Surrogate-model predictions

Crystal & Theory & Remark & Work of separation [J/m²] \\
\hline
TiAl$_{3}$(112) on a hexagonal NbN(10-10) substrate & ML-predicted r2SCAN+rVV10 & - & 2.6 \\
Zr(0001) on a Li$_{2}$CN$_{2}$(101) substrate & ML-predicted r2SCAN+rVV10 & this method failed a lab check: work of separation & 0.9 \\
LaRh(010) on a hexagonal ZnS(10-10) [4H polytype] substrate & ML-predicted r2SCAN+rVV10 & this method failed a lab check: work of separation & 1.4 \\
Sr$_{2}$NBr(0001) on a Sr$_{2}$NI(0001) substrate & ML-predicted r2SCAN+rVV10 & - & 1.1 \\
ZrB$_{2}$(0001) on a NbTe$_{2}$(20-1) substrate & ML-predicted r2SCAN+rVV10 & - & 2.3 \\
V$_{2}$C(110) on a RbBr(100) substrate & ML-predicted r2SCAN+rVV10 & this method failed a lab check: work of separation & 0.7 \\
Cu(110) on a FeAl$_{6}$(100) substrate & ML-predicted r2SCAN+rVV10 & - & 3.4 \\
CuZn(110) on BaO-ended BaZrO3(001) (cubic perovskite structure) & ML-predicted r2SCAN+rVV10 & this method failed a lab check: a work of adhesion's change between two substrates & 0.8 \\
P6/mmm VB2(10-11) on P42/mnm RuO2(100) & ML-predicted r2SCAN+rVV10 & - & 2.7 \\
Co$_{2}$MnSi(110) on a BiTaO$_{4}$(010) substrate & ML-predicted r2SCAN+rVV10 & this method failed a lab check: work of separation & 0.7 \\
TiAl(101)/RuB$_{2}$(110) (ruthenium diboride type) & ML-predicted r2SCAN+rVV10 & this method has passed no lab check, and failed one on pairs that react & 4.3 \\
K(110)/PdCoO$_{2}$(01−12) (delafossite type) & ML-predicted r2SCAN+rVV10 & this method has passed no lab check, and failed one on pairs that react & 1.2 \\
Ni$_{2}$B(110) on a Nb$_{4}$N$_{5}$(100) substrate & ML-predicted r2SCAN+rVV10 & - & 3.8 \\
Au(100) on a ZnFe$_{2}$O$_{4}$(100) substrate & ML-predicted r2SCAN+rVV10 & this method failed a lab check: work of separation & 1.4 \\
Fd-3m YIr2(110) on P63/mmc Zn(0001) & ML-predicted r2SCAN+rVV10 & - & 3.3 \\
NdCd(111) on a CsICl$_{2}$(01-12) substrate & ML-predicted r2SCAN+rVV10 & this method failed a lab check: work of separation & 2.3 \\
Pm-3m TlBr(110) on P-3m1 CaMg2Bi2(0001) & ML-predicted r2SCAN+rVV10 & - & 0.6 \\
F-43m ZnS(100) on P-421m BaSe3(001) & ML-predicted r2SCAN+rVV10 & - & 1.2 \\
W$_{2}$B(101) on a PtGe$_{2}$(101) substrate & ML-predicted r2SCAN+rVV10 & - & 3.4 \\
Pnnm NiSb2(101) on F-43m ScPtSb(110) & ML-predicted r2SCAN+rVV10 & this method failed a lab check: work of separation & 1.5 \\
R-3 BaSnF6(11-20) on R-3c Ga2O3(0001) & ML-predicted r2SCAN+rVV10 & - & 0.5 \\
Ir(001)/Nb$_{2}$O$_{5}$(100) (B-type pentoxide type) & ML-predicted r2SCAN+rVV10 & this method failed a lab check: a work of adhesion's change between two substrates & 1.5 \\
P63/mmc AgAlO2(10-10) on P42/mnm MgH2(110) & ML-predicted r2SCAN+rVV10 & - & 1.4 \\
ThRh$_{3}$(100) on a NaBr(110) substrate & ML-predicted r2SCAN+rVV10 & this method failed a lab check: work of separation & 0.8 \\
cubic CdS(110) on a MgO(100) substrate & ML-predicted r2SCAN+rVV10 & - & 0.4 \\
Pd(001)/YB-terminated YB$_{2}$(11−21) (aluminium diboride type) & ML-predicted r2SCAN+rVV10 & this method has passed no lab check, and failed one on pairs that react & 4 \\
BAs(100) on a CaIr$_{2}$P$_{2}$(10-10) substrate & ML-predicted r2SCAN+rVV10 & - & 2.1 \\
Cmcm VB(010) on Pm-3m TmAu(110) & ML-predicted r2SCAN+rVV10 & - & 3.4 \\
PdSb$_{2}$(100) on a Pd(110) substrate & ML-predicted r2SCAN+rVV10 & - & 3.1 \\
ScSb(100) on a BPO$_{4}$(100) substrate & ML-predicted r2SCAN+rVV10 & this method failed a lab check: work of separation & 0.5 \\
Au(100) on a RbHoS$_{2}$(0001) substrate & ML-predicted r2SCAN+rVV10 & this method failed a lab check: work of separation & 0.4 \\
In(101) on TiO2-ended BaTiO3(001) (cubic perovskite structure) & ML-predicted r2SCAN+rVV10 & this method failed a lab check: a work of adhesion's change between two substrates & 0.8 \\